# Approximate values from a learned model for real and hypothetical materials (not first-principles results)

When Ag3Pt8In2 (space group No. 10) is calculated with ML-r2SCAN, the predicted band gap is 0.00 eV. When ordered Al0.5Ga1.5Cr3O12 (space group No. 2) is calculated with ML-r2SCAN, the predicted band gap is 2.49 eV. When Ti2OsAl (space group No. 51) is calculated with ML-r2SCAN, the predicted band gap is 0.00 eV. We ran ML-r2SCAN on Ta2NbWRe2 (space group No. 83) and found that its predicted band gap is 0.00 eV. When MgHfRuNi (space group No. 216) is calculated with ML-r2SCAN, the predicted band gap is 0.00 eV. When AlBN2 (space group Cmc21) is calculated with ML-r2SCAN, the predicted band gap is 3.37 eV. When PdPt8Cu2 (space group No. 12) is calculated with ML-r2SCAN, the predicted band gap is 0.00 eV. When ScAg3As2Se4 (space group No. 42) is calculated with ML-optB86b-vdW, the predicted band gap is 0.00 eV. When Zr3B2CS2 (space group No. 156) is calculated with ML-r2SCAN, the predicted band gap is 0.00 eV. When Zr12NpPt2Rh3Se2 (space group P1) is calculated with ML-r2SCAN, the predicted band gap is 0.00 eV. When Sr4La6Y5Zn2Pt3 (space group No. 62) is calculated with ML-r2SCAN, the predicted band gap is 0.00 eV. We ran ML-r2SCAN on Sc6CoZn5 (space group No. 71) and found that its predicted band gap is 0.00 eV. We ran ML-r2SCAN on W2Ru21B6 (space group No. 225) and found that its predicted band gap is 0.00 eV. When BeAl2SnSb4 (space group I-42m) is calculated with ML-r2SCAN, the predicted band gap is 0.45 eV. We ran ML-r2SCAN on Ba3HfO5 (space group No. 130) and found that its predicted band gap is 3.57 eV. We ran ML-r2SCAN on Ca5BiZr2 (space group No. 140) and found that its predicted band gap is 0.00 eV. When Hf2GaN (space group P63/mmc) is calculated with ML-PBEsol, the predicted band gap is 0.00 eV. We ran ML-r2SCAN on LiScIn4S8 (space group No. 160) and found that its predicted band gap is 1.28 eV. We ran ML-r2SCAN+rVV10 on Ba19In9N9 (space group No. 12) and found that its predicted band gap is 0.00 eV. We ran ML-r2SCAN+rVV10 on LiSrAgGeS4 (space group No. 82) and found that its predicted band gap is 1.77 eV. When Ba12Pd6Sb (space group Im-3) is calculated with ML-r2SCAN, the predicted band gap is 0.00 eV. When NaLa6Ta4Sc3NS25 (space group No. 143) is calculated with ML-r2SCAN, the predicted band gap is 0.00 eV. When K2Sr14Ge3Te9 (space group No. 1) is calculated with ML-r2SCAN+rVV10, the predicted band gap is 1.11 eV. We ran ML-r2SCAN+rVV10 on BiHg2I2 (space group No. 14) and found that its predicted band gap is 1.31 eV. When As (space group No. 6) is calculated with ML-r2SCAN+rVV10, the predicted band gap is 0.46 eV. We ran ML-r2SCAN on ordered PtTe0.25Se0.75 (space group No. 160) and found that its predicted band gap is 0.00 eV. We ran ML-r2SCAN on langasite-type Sr3Ga3TaSi2O14 and found that its predicted band gap is 4.74 eV. We ran ML-r2SCAN on Y2NiSi (space group No. 11) and found that its predicted band gap is 0.00 eV. When Ir4Tl3B (space group No. 123) is calculated with ML-r2SCAN, the predicted band gap is 0.00 eV. When ordered CoGe0.25Si1.75 (space group No. 123) is calculated with ML-PBEsol, the predicted band gap is 0.00 eV. When Ba15In16SnO40 (space group No. 1) is calculated with ML-r2SCANh, the predicted band gap is 2.02 eV. When C33H24N4 (space group No. 1) is calculated with ML-r2SCAN+rVV10, the predicted band gap is 2.17 eV.